Approximate values: calculated results with some random noise added.

What does approximate r2SCAN with HSE06 band edges give for the electron barrier of the MoPt2Si3/Si(111) interface (remark: this method failed its lab check)? 0.88 eV.
Applied to the TaB/SiGe(001) interface (remark: this method failed its lab check), approximate r2SCAN with HSE06 band edges gives the electron barrier as -0.02 eV.
Going by approximate r2SCAN+rVV10 with HSE06 band edges, the electron barrier for a PtSi(100) (Pnma) contact on GaP(110) (F-43m) (remark: this method failed a lab check: a barrier's change between two metals on one substrate) should be about 1.0 eV.
The electron barrier that approximate r2SCAN with HSE06 band edges assigns to the Dy/InAs(001) interface (remark: this method failed a lab check: a barrier's change between two contacts on one III–V crystal; this method failed a lab check: a barrier's change between two nitrides or other such compounds on Si or Ge; 4f levels left out) is -0.82 eV.
With the approximate r2SCAN with HSE06 band edges functional, the electron barrier for the Ti3Rh5/AlGaN2(0001) interface (remark: this method failed its lab check) works out to 2.08 eV.
With approximate r2SCAN+rVV10 with HSE06 band edges, the electron barrier for Cu(111) on CaO(001) (rock salt structure) is 2.74 eV.
In this work, the electron barrier for NbN on AlGaN2(000-1) (remark: this method failed its lab check) at the approximate r2SCAN with HSE06 band edges level is 1.6 eV.
When the a-ErYO3/GaN interface (remark: a learned potential made the glass; this method failed a lab check: barrier for electrons; 4f levels left out) is treated with approximate r2SCAN with hybrid band edges, the electron barrier is 0.85 eV.
The approximate r2SCAN+rVV10 with HSE06 band edges data give the electron barrier for the Au(001)/baddeleyite-structured ZrO2(111) interface as about 1.61 eV.
The approximate r2SCAN with HSE06 band edges value of the electron barrier for the Lu3Si5/Si(110) interface, with segregated Sn (remark: this method failed its lab check) is about 0.31 eV.
The electron barrier obtained with approximate r2SCAN+rVV10 with HSE06 band edges for a FeNi(100) (P4/mmm) contact on ZnFe2O4(110) (Fd-3m) (remark: this method failed a lab check: a barrier's change between two metals on one substrate) is 0.4 eV.
For the electron barrier for ScPd on ZnO(0001) (remark: this method failed its lab check), the approximate r2SCAN with HSE06 band edges value is about -0.7 eV.
Approximate r2SCAN with HSE06 band edges electron barrier for the Ru/AlGaN2(10-10) interface (remark: this method failed its lab check): about 1.86 eV.
